Approximate values from a learned model for materials that may not exist (not calculations):

ML-DFT-r2SCAN gives Ba7ZrGe8Rh8 (P4/nmm) a formation energy of -0.80 eV per atom.